compound	space group	method	elastic shear modulus [GPa]
BaCd(SeO4)2	R-3	ML-r²SCAN	24
MgZr3Sc3TiGa4	Cmmm	ML-r²SCAN	51
Sr3Pt8Ga	R3m	ML-r²SCAN	51
C3H5N9O3	P21	ML-r2SCAN+rVV10	8
MgSi	Pnma	ML-r²SCAN	35
ordered HfGeTe0.5Se0.5	P4mm	ML-r2SCAN+rVV10	56
HfTi7VGa2Sn	Pmm2	ML-r²SCAN	55
Mn4Al6V2P12S45	P-1	ML-r²SCAN	14
CuAu2	C2/m	ML-r²SCAN	28
Ba2SrV4Fe6GeO22	P-1	ML-r2SCAN+U	44
V6ZnCuRu4Rh4	P-62m	ML-r²SCAN	99
Ag2AlBO4	Pca21	ML-r²SCAN	45
C3H6BiI2NS2	C2/c	ML-r2SCAN+rVV10	6
Sr4IrZn3	Pmm2	ML-PBEsol	15
Ti2Ta2O9	Cmmm	ML-r²SCAN	93
Mn4Te3AsSe4	Pbcm	ML-r²SCAN	26
SrPd2Sc3	Cmcm	ML-r2SCAN+rVV10	21
Fe5CoGaGe	P4/mmm	ML-r²SCAN	65
LiCu8Be4AuSi4B2S20	I-4	ML-r²SCAN	46
NdFe2Al	P-6m2	ML-r²SCAN	42
Ba6AsP2Cl3	C2/m	ML-r2SCAN+rVV10	17
LaAlB4	Pbam	ML-r²SCAN	137
Sc3IrC4	C2/m	ML-r²SCAN	131
BiSn4Sb7	Cm	ML-r2SCAN+rVV10	21